Estimated by a model fitted to DFT

P-3m1 TiSe2(0001) on P213 PdGa(111) was studied in ML-estimated r2SCAN+rVV10, where its interface separation energy equals 1.16 J/m^2.
Within ML-estimated r2SCAN+rVV10, Pnma FeB(001) on Fm-3m Ca(100) is found to have an interface separation energy of 2.17 J/m^2.
Ag₂BaSnSe₄ (001)/Ba₂OTe (001) was studied in ML-estimated r2SCAN+rVV10, where its interface separation energy equals 0.4 J/m^2.
the LaInO₃ (010) (orthorhombic perovskite structure)–Tl (0001) interface was studied in ML-estimated r2SCAN+rVV10 (remark: this method failed a lab check: a work of adhesion's change between two substrates), where its work of interfacial separation per unit area equals 1.7 J/m^2.
Within ML-estimated r2SCAN+rVV10, LaPd₃ (111)/Ta₂GaC (0001) is found to have an interface separation energy of 3.91 J/m^2.
the LaGaO₃ (010) (orthorhombic perovskite structure)–Cd (0001) interface was studied in ML-estimated r2SCAN+rVV10 (remark: this method failed a lab check: a work of adhesion's change between two substrates), where its work of interfacial separation per unit area equals 1.26 J/m^2.
Within ML-estimated r2SCAN+rVV10, FePd (101)/PtTe (0001) is found to have an interface separation energy of 1.63 J/m^2.
Within ML-estimated r2SCAN+rVV10, LiTl (110)/Fe₃C (010) is found to have an interface separation energy of 2.06 J/m^2.
rhombohedral Ga₂O₃ (101̄1)/ZnO (101̄0) was studied in ML-estimated r2SCAN+rVV10, where its interface separation energy equals 1.78 J/m^2.
Within ML-estimated r2SCAN+rVV10, Zr₅Si₃ (101̄1)/NiGe (101) is found to have an interface separation energy of 3.37 J/m^2.
Within ML-estimated r2SCAN+rVV10, MoN (101̄0)/Ag₃PO₄ (110) (remark: this method failed a lab check: work of separation) is found to have an interface separation energy of 1.84 J/m^2.
Rb₂Se₃ (110)/YI₃ (0001) was studied in ML-estimated r2SCAN+rVV10, where its interface separation energy equals 0.17 J/m^2.
Sc₅Ge₃ (0001)/AgCuS (001) was studied in ML-estimated r2SCAN+rVV10 (remark: this method failed a lab check: work of separation), where its interface separation energy equals 3.02 J/m^2.
LaMg₂ (111)/TiAl (001) was studied in ML-estimated r2SCAN+rVV10, where its interface separation energy equals 2.6 J/m^2.
Within ML-estimated r2SCAN+rVV10, BeAl₂O₄ (100)/cubic GaN (110) is found to have an interface separation energy of 3.2 J/m^2.
Within ML-estimated r2SCAN+rVV10, C2/c Ta6S(100) on Fm-3m Ag(110) is found to have an interface separation energy of 2.54 J/m^2.
Within ML-estimated r2SCAN+rVV10, Ba₂SnO₄ (001)/MgO (100) is found to have an interface separation energy of 0.77 J/m^2.
Within ML-estimated r2SCAN+rVV10, P63/m Si3N4(0001) on Fm-3m CdF2(111) is found to have an interface separation energy of 2.68 J/m^2.
Within ML-estimated r2SCAN+rVV10, AgI (110)/CuAlSe₂ (110) is found to have an interface separation energy of 0.38 J/m^2.
Within ML-estimated r2SCAN+rVV10, Ba₄Sb₂O (001)/Sr₄As₂O (001) is found to have an interface separation energy of 0.59 J/m^2.
C2/c Li3TaO4(001) on Fm-3m LiF(100) was studied in ML-estimated r2SCAN+rVV10, where its interface separation energy equals 0.39 J/m^2.
Within ML-estimated r2SCAN+rVV10, NiSb₂ (010)/Cu₂CdSnTe₄ (101) (remark: this method failed a lab check: work of separation) is found to have an interface separation energy of 0.69 J/m^2.
Within ML-estimated r2SCAN+rVV10, the TiSi₂ (010) (C49 structure)–W (110) interface (remark: this method has passed no lab check, and failed one on pairs that react) is found to have a work of interfacial separation per unit area of 5.18 J/m^2.
Within ML-estimated r2SCAN+rVV10, SrHg (110)/Ba₂MgWO₆ (100) (remark: this method failed a lab check: work of separation) is found to have an interface separation energy of 1.54 J/m^2.
the InTaO₄ (1̄11) (wolframite structure)–V (110) interface was studied in ML-estimated r2SCAN+rVV10 (remark: this method failed a lab check: a work of adhesion's change between two substrates), where its work of interfacial separation per unit area equals 3.05 J/m^2.
Within ML-estimated r2SCAN+rVV10, LiPd (101̄0)/Rb₂SnCl₆ (110) (remark: this method failed a lab check: work of separation) is found to have an interface separation energy of 1.26 J/m^2.
IrSi (101)/Cu₂SnTe₃ (010) was studied in ML-estimated r2SCAN+rVV10, where its interface separation energy equals 1.2 J/m^2.
Within ML-estimated r2SCAN+rVV10, cubic CdS (100)/Mg₂Sn (111) is found to have an interface separation energy of 1.27 J/m^2.
Within ML-estimated r2SCAN+rVV10, the Si-terminated W₅Si₃ (110) (W5Si3 structure)–Ta (110) interface (remark: this method has passed no lab check, and failed one on pairs that react) is found to have a work of interfacial separation per unit area of 4.45 J/m^2.
Within ML-estimated r2SCAN+rVV10, hexagonal NbN (101̄0)/LaN (100) (remark: this method failed a lab check: work of separation) is found to have an interface separation energy of 1.45 J/m^2.
Within ML-estimated r2SCAN+rVV10, Hf (0001)/cubic ZnS (100) (remark: this method failed a lab check: work of separation) is found to have an interface separation energy of 2.66 J/m^2.
Within ML-estimated r2SCAN+rVV10, Pt(111) on N-ended Ti3AlN(111) (antiperovskite structure) (remark: this method has passed no lab check, and failed one on pairs that react) is found to have a work of interfacial separation per unit area of 4.1 J/m^2.